# Approximate values from a learned model for possibly hypothetical materials

We ran ML-HSE06 on MnFe2PtPbO9 (P2/m) and found that its estimated band gap is 1.4 eV.